Surrogate-model predictions

Crystal, Method, Work of separation [J/m²]
I-42d CuAlTe2(110) on P3121 Te(10-10), ML-estimated r2SCAN+rVV10, 0.47